Neural-network predictions (not first-principles results):

SrLaMn2N6 (Imm2) by ML-r2SCAN+U => spin polarisation of current 66 %
Al2Cr8Ir15Ru15 (P4/mmm) by ML-DFT (r2SCAN) => spin polarisation of current 5 %
rhombohedral Cu9In2Zn3Li2 (No. 166) by ML-DFT (r2SCAN) => spin polarisation of current 25 %
trigonal Fe29GaSr7Ge42 (No. 162) by ML-DFT (r2SCAN) => spin polarisation of current 30 %